# Surrogate-model predictions for materials that may not exist (not calculations)

* Rb5RuO4(OH) (C2/m, No. 12): ML-r²SCAN zero-point energy correction 59 meV per atom
* ScGaSi2 (Pnma): ML-r²SCAN zero-point energy correction 41 meV per atom
* calcium copper magnesium oxide (CaCuMg30O32) (P4/mmm, No. 123): ML-r²SCAN zero-point energy correction 73 meV per atom
* intermetallic CuMg4Ga5 (P4/mmm, No. 123): ML-r²SCAN zero-point energy correction 29 meV per atom